# Neural-network predictions (not calculations)

Within ML-r2SCAN, tetragonal CsK2ReO4 in I-42m is found to have a mean electron effective mass of 2.2 electron masses.

zirconium(0001)/corundum-type alumina(01−12) was studied in ML-r2SCAN+rVV10 with HSE06 band edges, where its electron barrier equals 3.3 eV.

Within ML-r2SCAN+rVV10, amorphous Cu56Y38Mg6 oxide (remark: a learned potential made the glass) is found to have a Young's modulus of 93 GPa.

A missing mercury atom in cubic Hg3ZnS4 in P-43m (in the growth that favours it most) was studied in ML-r2SCAN+rVV10 with HSE06 band edges (remark: further charges may be stable), where its formation energy with Fermi level in mid gap equals 1.6 eV.

Within an ML model of the study of adsorption in HSE06+D4 (starting from r2SCAN's structures), tetragonal Sc2VIr5B2(311) in P4/mbm is found to have an adsorption energy of H by HSE06+D4 of -1.2 eV.

Within ML-r2SCAN+rVV10, amorphous Si89Mg7B4 oxynitride with 25% N (remark: a learned potential made the glass) is found to have a formation energy of -2.4 eV/atom.

An aluminum atom occupying a silicon lattice site in cubic Mg2Si in Fm-3m (in the growth that favours it most) was studied in ML-r2SCAN with HSE06 band edges (remark: further charges may be stable), where its formation energy with Fermi level in mid gap equals 0.9 eV.

Within ML-r2SCAN+D4, monoclinic Sc4Hf5Ge8Te24 in Cm is found to have a formation energy of -0.7 eV per atom.

tetragonal CsAcW2O7 in P4/mmm was studied in ML-r2SCAN+U, where its estimated band gap equals 0.8 eV.

Within ML-r2SCAN, monoclinic K2GaAlSn4 in Cc is found to have an electronic permittivity by r2SCAN of 19.

Within ML-r2SCAN+rVV10 with HSE06 band edges, the fcc copper(100)/tin selenide (010) [Cmcm] interface (remark: this method failed a lab check) is found to have an electron barrier of 0.0 eV.

Within ML-TASK, MoGaSe3 in P-3m1 is found to have an estimated band gap of 1.2 eV.